Rough figures, taken from calculations and perturbed at random

Compound  Space group  Case  Theory  +3/+1 thermodynamic level below the CBM [eV]
monoclinic HfO2  P21/c  C on O's site next to Zr on Hf's site  approximate HSE06  2.99